Estimates, from a fitted model

For each compound: ML-estimated bandgap [electron volts]; ML-estimated Debye temperature [K]
Sr11CaFe6MoO24 | 2.05 428
CsPbBr2.13Cl0.87 (Pnma) | 2.46 126
Cs2ZnSn3Te8 | 1.16 129
YNaS3 | 2.56 275
Y0.02La0.98Br2 | 1.31 164
Pb0.9V0.1F2 | 3.68 215
BaIr4In2Si4 | 0.34 305
NaTe3AsF6 | 2.38 178
NaGeP | 1.25 353
Ta0.94P0.06O2 | 0.77 426
Ce6Si2N6O7 | 2.46 417
C0.95N0.05 | 1.81 960
Mn2P2S7 | 2.91 258
K6SnIr3I2Cl18 | 1.91 153
Zr0.81Se1.9S0.1 | 1.04 222
Bi2W3O12 | 3.02 294